A fitted model's guesses for materials that may not exist (not simulated directly):

With ML-r2SCAN with HSE06's shift, we obtain for amorphous Nb47Si33Hf20 oxynitride with 50% N (remark: a learned potential made the glass; this method failed a lab check) an estimated Tauc band gap of 3.11 eV.
With ML-DFT-r2SCAN, we obtain for the (001) surface of Sn2MoO6 (P42/mnm) an ionization potential of 4.52 eV.
With ML-r2SCAN with HSE06 band edges, we obtain for a film of NiBi₂ on CdZnTe₂(110) (remark: this method failed a lab check) a φ_Bn of 0.72 eV.
Calculations on YAl (Pnma) with ML-DFT-r2SCAN yield an estimated VBM–CBM gap of 0.00 eV.